# Predictions of a model fitted to DFT for materials that may not exist

Neutral V_Mg in intermetallic Y₃Mg₂Ag (space group P4/mmm, tetragonal) (under magnesium-rich conditions) was studied in ML-r²SCAN, where its formation enthalpy equals 1.5 eV.
Neutral V_Sc in intermetallic HoSc₂ (space group P6₃/mmc, hexagonal) (under scandium-rich conditions) was studied in ML-r²SCAN, where its formation enthalpy equals 1.8 eV.
Within ML-r²SCAN, a neutral N vacancy in Mo3BN5 (space group P63/mmc) (N-rich) is found to have a formation enthalpy of 1.9 eV.
Within ML-r²SCAN+U, neutral V_O in iron oxide (Fe₁₁O₁₆) (space group R3̄m, rhombohedral) (under oxygen-rich conditions) is found to have a formation enthalpy of 3.2 eV.